# Machine-learning estimates for known or invented materials

Compound & Symmetry & Case & Functional & Remark & Result \\
\hline
I4/mmm Ba2ZnN2(001) on P4/nmm Ba2OTe(001) & - & - & ML-r2SCAN+rVV10 with HSE06 band edges & - & VBM of Ba$_2$ZnN$_2$ relative to Ba$_2$OTe 1.13 eV \\
P4$_2$/mnm TaO$_2$(100) contact on Pca2$_1$ Bi$_2$MoO$_6$(110) & - & - & ML-r2SCAN+rVV10 with HSE06 band edges & this method failed a lab check & barrier height Φ$_{Bn}$ -0.03 eV \\
CdZr on amorphous ZrO2 & - & - & ML-r2SCAN & a learned potential made the glass; this method failed a lab check & WF_eff 3.70 eV \\
C$_{10}$H$_6$CaN$_4$O$_4$ & I4$_1$/amd & O vacancy (V$_{\mathrm{O}}$) diffusion, ion charge: -2, path: the easiest & ML-HSE06 on a learned potential's paths & - & diffusion energy barrier 1.13 eV \\
(0 0 1)-oriented scheelite CaWO$_4$ surface & - & from the bulk band edges & ML-HSE06 & - & ionization potential 8.66 eV \\
Ir16ZnAl15 & Cc & - & ML-r2SCAN & - & plasma frequency 3.74 eV \\
HfO$_2$–Al$_3$W interface & - & - & ML-r2SCAN & a learned potential made the glass; this method failed a lab check & WF_eff 3.53 eV \\
Co3Pt13 & Amm2 & (001) surface & ML-r2SCAN & - & adsorption energy E$_{ads}$ of O at the r2SCAN level 1.37 eV \\
junction between KSb$_{0.25}$Nb$_{0.75}$O$_3$ and KNb$_{0.5}$Ta$_{0.5}$O$_3$, strained to SrTiO$_3$ (001) & - & - & an ML model of a dielectric-dependent hybrid + SOC & this method failed a lab check & CBM of KTa$_{0.5}$Nb$_{0.5}$O$_3$ relative to KNb$_{0.75}$Sb$_{0.25}$O$_3$ 0.20 eV \\
K3Na2LiTeO6 & Cc & - & ML-r2SCAN & - & ε$_∞$ 2.80 \\
Cd0.25Mg0.75Se/In0.875Ga0.125P on InP(110) & - & - & ML-HSE06 + SOC & this method failed a lab check & VBM of Cd$_{0.25}$Mg$_{0.75}$Se relative to In$_{0.875}$Ga$_{0.125}$P -1.07 eV \\
HfO$_2$–crystalline Ti$_3$VC$_4$ interface, with 4.5 interfacial O atoms per nm² & - & - & ML-r2SCAN & a learned potential made the glass; this method failed a lab check & WF_eff 3.68 eV \\
PdRuO4 & Cmmm & - & ML-r2SCAN & - & bulk modulus K 230 GPa \\
Rb$_5$Na$_3$Ta$_3$Nb$_5$S$_{24}$ & P1 & - & ML-r2SCAN & - & optical dielectric constant calculated with r2SCAN 4.91 \\
Ba$_3$Tl$_4$GeTe$_4$O$_{19}$ & I4/mcm & - & ML-r2SCAN & - & CBM effective mass 0.59 m_e \\
NiZn in contact with AlGaN$_2$(0001) & - & - & ML-r2SCAN with HSE06 band edges & this method failed a lab check & barrier height Φ$_{Bn}$ 1.74 eV \\